Learned estimates of DFT results (not first-principles results)

| Formula | Space group | Case | Functional | Formation energy [eV] |
|---|---|---|---|---|
| AlSnS3 | P-31m | neutral S vacancy, S-rich | ML-r²SCAN+rVV10 | 1.49 |